Estimates for ideal, clean interfaces

[ML-estimated r2SCAN+rVV10] film of I-4 Ti3Ge(101) on P63/mmc Ti2GaN(0001): work of separation = 4.06 J/m2
[ML-estimated r2SCAN+rVV10] film of Pnma Ni2Si(101) on F-43m BN(110) (remark: this method failed a lab check: work of separation): work of separation = 1.68 J/m2
[ML-estimated r2SCAN+rVV10] film of P4/mmm FePt(001) on Pm-3m KMgF3(110) (remark: this method failed a lab check: work of separation): work of separation = 0.68 J/m2
[ML-estimated r2SCAN+rVV10] Fm-3m Fe3Al(100) on Pnma LaInO3(100) (remark: this method failed a lab check: work of separation): work of separation = 2.38 J/m2